Surrogate-model predictions

ML-estimated HSE06 gives a complex of antimony on the carbon site and a missing silicon atom in 4H-SiC in P63mc a defect-pair binding energy for Sb_C(+1) + v_Si(-3) → Sb_C–v_Si(-2) of 4.67 eV.
estimated HSE06 predicts that a nearest-neighbor pair of interstitial Ni and substitutional W on the Hf sublattice in monoclinic HfO2 in P21/c has a binding energy of the neutral pair of 0.48 eV.
surrogate HSE06 gives Ag in place of one Si atom paired with substitutional N on the O sublattice in α-quartz SiO2 a binding energy (positive if they attract) (Ag_Si(-1) + N_O(0) → Ag_Si–N_O(-1)) of 2.64 eV.
estimated HSE gives the complex formed by the vanadium interstitial and arsenic replacing nitrogen in wurtzite GaN a binding energy (positive if they attract) (Fermi level at the conduction band's bottom) of 0.45 eV.
surrogate HSE06 gives Ge on B's site next to interstitial Cl in cubic BAs a binding energy with the Fermi level at the valence band's top of -0.42 eV.
ML-estimated HSE06 gives the Ca_Al-Co_i pair in sapphire (Al2O3) a binding energy of the +2 complex of 1.47 eV.
ML-estimated HSE06 gives a Ge atom occupying a Ga site next to a Li_i interstitial in crystalline InGaZnO4, with Ga and Zn ordered in rows a binding energy with pair and constituents neutral of -0.34 eV.
ML-estimated HSE06 predicts that substitutional Ba on the Ga sublattice next to an extra, interstitial H atom in zinc-blende GaAs in F-43m has a binding energy (positive if they attract) (Fermi level at the valence band's top) of 0.45 eV.